# A fitted model's guesses for real and hypothetical materials

ML-r²SCAN predicts that a neutral As-site vacancy in Ba₃Al₂As₄ (barium aluminum arsenide) (Pnma, no. 62) (As-rich) has a defect formation energy of 3.30 eV.

ML-r²SCAN predicts that a neutral N-site vacancy in Zn₂MoSiN₄ (Pm, no. 6) (N-rich) has a defect formation energy of 2.12 eV.

ML-r²SCAN gives a neutral Sb-site vacancy in CaCu₂Sb₂ (calcium copper antimonide) (I4/mmm, no. 139) (Sb-rich) a defect formation energy of 0.28 eV.

ML-r²SCAN predicts that a neutral Mn-site vacancy in Mn₃Li₂Si (manganese lithium silicide) (C2/m, no. 12) (Mn-rich) has a defect formation energy of 0.77 eV.

ML-r²SCAN gives a neutral Sr-site vacancy in Sr₇CaCu₈Sb₈ (strontium calcium copper antimonide) (R3̄, no. 148) (Sr-rich) a defect formation energy of 2.74 eV.

ML-r2SCAN+rVV10 gives a neutral As-site vacancy in Be₃As₂ (beryllium arsenide) (P4̄m2, no. 115) (As-rich) a defect formation energy of 3.83 eV.

ML-r2SCAN+U gives a neutral O-site vacancy in SrCu₂O₄ (strontium copper oxide) (I4₁/a, no. 88) (O-rich) a defect formation energy of 1.93 eV.

ML-r²SCAN predicts that a neutral O-site vacancy in SiGe₃Sb₄O₁₈ (P4₂nm, no. 102) (O-rich) has a defect formation energy of 3.45 eV.

ML-r²SCAN predicts that a neutral Zn-site vacancy in Zn₄P₆N₁₂S (I4̄3m, no. 217) (Zn-rich) has a defect formation energy of 5.92 eV.

ML-r2SCAN+U gives a neutral O vacancy in RbUO3Br (P21/m) (O-rich) a defect formation energy of 3.67 eV.

ML-r2SCAN+rVV10 gives a neutral C-site vacancy in C₁₅H₁₅NO₅ (P1̄, no. 2) (C-rich) a defect formation energy of 0.28 eV.

ML-r²SCAN gives a neutral Te-site vacancy in Ta₂O₃(TeO₃)₂ (P2₁/c, no. 14) (Te-rich) a defect formation energy of 6.11 eV.